Output of a DFT surrogate for real and hypothetical materials (not calculations)

## Y3Si5ON9 (space group Pbcm, #57)
ML-r2SCAN results
hole mass: 1.57 m0

## LaY2FeO4F4 (space group P4mm)
ML-r2SCAN results
hole mass: 1.58 m0

## CaSc2CeO6 (space group R3, #146)
ML-r2SCAN results
hole mass: 4.8 m0

## RbWSbO6 (space group P4122, #91)
ML-r2SCAN results
hole mass: 4.0 m0

## Sr5Te4S (space group Immm)
ML-r2SCAN+rVV10 results
hole mass: 0.62 m0

## K4MgP2 (space group R-3m, #166)
ML-r2SCAN results
hole mass: 4.9 m0

## Rb3PaSn2Se3S3 (space group C2/c, #15)
ML-r2SCAN+rVV10 results
hole mass: 0.89 m0

## BaY2Fe2HgS8 (space group P21/m, #11)
ML-r2SCAN+rVV10 results
hole mass: 1.89 m0

## Li2MnCdCl6 (space group P-3)
ML-r2SCAN+U results
hole mass: 4.6 m0

## Sr3TaN3 (space group P63/m, #176)
ML-r2SCAN results
hole mass: 1.58 m0

## ZnAuF3 (space group Pmma, #51)
ML-r2SCAN results
hole mass: 1.31 m0

## BaRa2TeSe2 (space group I4/m, #87)
ML-r2SCAN+rVV10 results
hole mass: 0.93 m0